# Estimates from a network trained on simulations

1. triclinic Mg2Sc2O5 (P-1): ML-r2SCAN meta-GGA isotopically pure average lattice thermal conductivity at 300 K (r2SCAN, BTE) 9.4 W m-1 K-1
2. amorphous (In2O3)0.377(Ga2O3)0.262(SnO2)0.361: ML-r2SCAN meta-GGA (remark: a learned potential made the glass) total dielectric constant (electronic + ionic) 14.6
3. ZrTi–amorphous ZrO2 interface: ML-r2SCAN meta-GGA (remark: a learned potential made the glass; this method failed a lab check) effective work function 3.73 eV
4. tetragonal MgMnGe (P4/nmm), neutral vacancy on the Mn sublattice (V_Mn), Mn-rich regime: ML-r2SCAN meta-GGA formation energy 1.30 eV